junction between InxGa1−xAs (x = 0.75) and MgS1−xSex (x = 0.375) on GaSb(110); ML-HSE06 with spin–orbit coupling (remark: this method failed a lab check); conduction-band edge of MgS0.625Se0.375 above that of In0.75Ga0.25As 1.21 eV
junction between In0.3125Ga0.6875As0.75P0.25 and Al0.25Ga0.75As0.875Sb0.125 on InP(001); ML-HSE06 with spin–orbit coupling (remark: this method failed a lab check); conduction-band edge of Al0.25Ga0.75As0.875Sb0.125 above that of In0.3125Ga0.6875As0.75P0.25 0.27 eV
junction between AlxGa1−xAs (x = 0.3125) and AlxGa1−xAs (x = 0.0625) on GaAs(110); ML-HSE06 with spin–orbit coupling (remark: this method failed a lab check); conduction-band edge of Al0.0625Ga0.9375As above that of Al0.3125Ga0.6875As -0.21 eV
junction between GaSb and AlAs1−xPx (x = 0.4375) on InAs(110); ML-HSE06 with spin–orbit coupling (remark: this method failed a lab check); conduction-band edge of AlAs0.5625P0.4375 above that of GaSb -0.46 eV
junction between In0.1875Al0.375Ga0.4375As and InxAl1−xAs (x = 0.75) on InP(110); ML-HSE06 with spin–orbit coupling (remark: this method failed a lab check); conduction-band edge of In0.75Al0.25As above that of In0.1875Al0.375Ga0.4375As -0.13 eV
CdS/In0.5Al0.5As0.75Sb0.25 on InP0.6875Sb0.3125(001); ML-HSE06 with spin–orbit coupling (remark: this method failed a lab check); conduction-band edge of In0.5Al0.5As0.75Sb0.25 above that of CdS 0.41 eV
junction between AlxGa1−xN (x = 0.0625) and Mg0.0625Cd0.125Zn0.8125O on AlN(10−10); ML-HSE06 with spin–orbit coupling (remark: this method failed a lab check); conduction-band edge of Mg0.0625Cd0.125Zn0.8125O above that of Al0.0625Ga0.9375N -0.72 eV
Zn0.75Cd0.25Se0.6875Te0.3125/InAs on InP(001); ML-HSE06 with spin–orbit coupling (remark: this method failed a lab check); conduction-band edge of InAs above that of Zn0.75Cd0.25Se0.6875Te0.3125 -0.74 eV